Wherever a method is named below, the value is a machine-learned estimate of what it would give, not a calculation or measurement. Some random noise has been added.

For the nearest-neighbour pair of a single Ba atom replacing Si and an extra Hf atom between lattice sites in silicon, the estimated HSE06 pair binding energy (neutral charge states, negative if unbound) is about 2.66 eV.
As for the defect in germanium made by adding interstitial Cu to the vacancy-dopant cluster P3V, the interstitial trapping energy (energy before capture minus energy after, neutral charge states throughout) with estimated HSE06 comes out at about 3.9 eV.
As for a single S atom replacing O immediately neighbouring B substituting for N in orthorhombic Si2N2O, the complex binding energy (sum of the two neutral formation energies minus that of the neutral pair) with estimated HSE06 comes out at about 1.6 eV.
The estimated HSE06 binding energy for S on the Ge sublattice directly beside Ba occupying one Ge site in SiGe, ordered as zinc blende (the real alloy is random) (remark: all defects neutral) is 2.7 eV.
According to estimated HSE06, the neutral-pair binding energy (positive when the pair is more stable than its separate neutral parts) for the nearest-neighbour pair of Si substituting for O and the Cr_Ge substitutional defect in rutile GeO2 equals -0.1 eV.
With exchange and correlation described by estimated r2SCAN, the interfacial segregation energy for O at an interstitial site located at the Si(001)/Cu boundary (remark: an idealized interface) is -0.22 eV.
The estimated HSE06 result for the defect binding energy (pair and separate parts all uncharged, positive means bound) of S occupying one C site paired with the N interstitial at nearest-neighbour distance in diamond is about 3.2 eV.
Using estimated r2SCAN, we find that the segregation energy (dopant energy at the best interface site minus that inside the semiconductor) for the PtAl2/Ge(001) interface with S on the Ge sublattice (remark: an idealized interface) is -1.68 eV.
The estimated r2SCAN data give the segregation energy (final minus initial energy as the dopant leaves the semiconductor interior for the best interface site) for Se on the Si sublattice in the interfacial region of Fe3Si/Si(111) (remark: an idealized interface) as about -1.7 eV.
The entry for TiN(001) on ζ-Fe2N-type Mo2C(111) with a sheet density of 1.4e15 Mn atoms per cm² where the two meet (remark: this method has passed no lab check, and failed one on pairs that react) records the estimated r2SCAN+rVV10 separation energy per unit area (after relaxation, impurity kept on the side that minimizes the energy) as 4.6 J/m².
